Crystal & Theory & Interface energy [J m-2] \\
\hline
Gd3Si5 on ZnSe(110) & ML-r2SCAN & -0.61 \\
YNi5 on InP(001) & ML-r2SCAN & -0.62 \\
Zr2Ni on O-terminated diamond(001) & ML-r2SCAN & -5.90 \\
Ba on β-Ga2O3(100) & ML-r2SCAN & -4.15 \\